Compound & Symmetry & Functional & Remark & Result \\
\hline
ruthenium containing dissolved bismuth at 700 kelvin & - & ML-r²SCAN & - & intergranular segregation free energy -1.0 eV \\
BiBe2TbH3Cl7 & Cm, No. 8 & ML-HSE06 & 4f levels left out & estimated band-gap energy 4.4 eV \\